# Estimates from a network trained on simulations

## single-layer HfSe2 on a TaS2 electrode
ML-r2SCAN+rVV10 with HSE06 band edges results
remark: this method failed a lab check
n-SBH: 1.14 eV

## single-layer SnS2 on a Sc(0001) electrode
ML-r2SCAN+rVV10 with HSE06 band edges results
remark: this method failed a lab check
n-SBH: 0.87 eV

## monolayer PtSe2 on Zn(10-10)
ML-r2SCAN+rVV10 with HSE06 band edges results
remark: this method failed a lab check
n-SBH: 0.74 eV

## single-layer PtS2 on an Au(100) electrode
ML-r2SCAN+rVV10 with HSE06 band edges results
remark: this method failed a lab check
n-SBH: 0.91 eV

## single-layer PbI2 on a RuO2(110) electrode
ML-r2SCAN+rVV10 with HSE06 band edges results
remark: this method failed a lab check
n-SBH: 1.17 eV

## single-layer h-BN on a Pd(100) electrode
ML-r2SCAN+rVV10 with HSE06 band edges results
remark: this method failed a lab check
n-SBH: 2.88 eV

## single-layer BiOCl on a Pt(100) electrode
ML-r2SCAN+rVV10 with HSE06 band edges results
remark: this method failed a lab check
n-SBH: 0.16 eV

## monolayer BiOBr on Cu(110)
ML-r2SCAN+rVV10 with HSE06 band edges results
remark: this method failed a lab check
n-SBH: -0.58 eV